Task: estimate the ML-r2SCAN+rVV10 shifted to the HSE06 gap result for B7 Ga1 Ge1 P8 Si3 (P3m1, #156).
Answer: photon energy at which the direct absorption coefficient reaches 1 μm⁻¹ 2.75 eV

Q: What does ML-r²SCAN give for Bi8 Hf1 U7 (R-3m, #166)?
A: The FM stabilisation energy against the most favourable competing order is 1 meV per magnetic atom.